Calculated results with some random noise added

Calculations on N on the O sublattice and Y at a site normally held by Hf on neighbouring sites in polar orthorhombic HfO2 with approximate HSE06 yield a binding energy (positive if they attract) (N_O(+2) + Y_Hf(-1) → N_O–Y_Hf(+1)) of 0.47 eV. With approximate HSE06, we obtain for the Pt_Si-Na_i complex in silicon a defect-pair binding energy for Pt_Si(+1) + Na_i(+1) → Pt_Si–Na_i(+2) of -0.48 eV. Calculations on Al at a site normally held by Zr paired with Al on the Hf sublattice at nearest-neighbour distance in Hf0.5Zr0.5O2 in hafnia's polar orthorhombic form, with Hf and Zr in alternate (001) planes with approximate HSE06 yield a pair binding energy at total charge -2 of -0.24 eV. Calculations on one Si atom in place of a host C atom with a vacancy on the C sublattice as its nearest neighbour in 4H-SiC with approximate HSE06 (remark: Si_C–v_C can rearrange into a lower defect) yield a binding energy (positive if they attract) (Si_C(0) + v_C(+1) → Si_C–v_C(+1)) of 0.56 eV. With approximate HSE06, we obtain for the 1NN complex of Mg occupying one Al site with the Ti_Al substitutional defect in alpha-Al2O3 in R-3c a binding energy (positive if they attract) (Mg_Al(-1) + Ti_Al(+1) → Mg_Al–Ti_Al(0)) of 0.58 eV. With approximate HSE06, we obtain for one Sc atom in place of a host Al atom and Mg at a site normally held by Al on neighbouring sites in w-AlN a pair binding energy for a Fermi level at the valence band's top of -0.07 eV. With approximate HSE06, we obtain for Cd on the Ga site beside a B_Ga substitution in hexagonal GaN a binding energy of the pair in charge state -1 of 0.65 eV.